Predictions of a model fitted to DFT (not simulated directly)

Crystal & Space group & Method & Estimated band gap Eg [eV] \\
\hline
Sc6IrAl5 & Cmmm & ML-r²SCAN & 0.0 \\
La12ZrIn3 & P4/mmm & ML-r²SCAN & 0.0 \\